Neural-network predictions (not first-principles results).

[ML-r2SCAN+D4] rhombohedral Sc2TeSe2(0001) [R3m, #160]: specific surface energy = 0.12 J m⁻²